Machine-learning estimates, not calculations

We ran ML-estimated r2SCAN+rVV10 on the Nb3B4(001)/Pd3S(111) interface and found that its work of separation is 4.6 J/m².